Surrogate-model predictions for materials that may not exist (not calculations)

LaIrO3 [Pnma], (0 0 1) surface, from the bulk band edges | ML-DFT-HSE06 | ionization energy: 5.0 eV
K2(N3)Br [P4/mbm], (1 1 0) surface, from the bulk band edges | ML-DFT-HSE06 | ionization energy: 5.8 eV
Si2MoO6 [P-1], (0 1 2) surface, from the bulk band edges | ML-DFT-HSE06 | ionization energy: 7.3 eV
La3Ga5GeO14 [P3], (0001) surface, from the bulk band edges | ML-DFT-r2SCAN | ionization energy: 6.4 eV
Zn2FeCoPo2Te2 [Pmc21], (1 2 0) surface, from the bulk band edges | ML-DFT-HSE06 | ionization energy: 5.2 eV
copper(I) gallium oxide (CuGaO2) [R-3m], (01-18) surface, from the bulk band edges | ML-DFT-r2SCAN | ionization energy: 4.9 eV
Si2NBr5 [P21/c], (0 1 1) surface, from the bulk band edges | ML-r2SCAN+rVV10 | ionization energy: 7.2 eV
HgNi3O2(TeO3)2 [R-3m], (01-15) surface, from the bulk band edges | ML-r2SCAN+U | ionization energy: 5.9 eV